# Machine-learning estimates for real and hypothetical materials

With ML-r2SCAN with HSE06 band edges, we obtain for a substitutional manganese impurity at the scandium site (MnSc) in As1 O4 Sc1 (P2/c, no. 13) (in the growth that favours it most) (remark: further charges may be stable) a defect formation enthalpy with the Fermi energy at midgap of 0.51 eV.
Calculations on ordered ZnI$_{2.5}$Cl$_{0.5}$ (C2, no. 5) with ML-vdW-DF3-opt2 yield a predicted energy gap of 1.56 eV.
With ML-r²SCAN, we obtain for amorphous Co$_{83}$Zr$_9$Hf$_8$ alloy (at.%) (remark: a learned potential made the glass) a gravimetric density of 9.41 g/cm3.
Calculations on a Pd3 Y1(211) slab (Pm$\bar{3}$m, no. 221) with an ML model of the study of adsorption in HSE06+D4 (starting from r2SCAN+rVV10's structures) yield a ΔE$_{ads}$(CO) at the HSE06-D4 level of -2.11 eV.